Estimates, from a fitted model

The ML-estimated ionisation energy of Cu1.84Li0.16SnS3 is of order 5.6 electron-volts.
Take the ML-estimated ionization energy of CI2 to be 5.74 eV.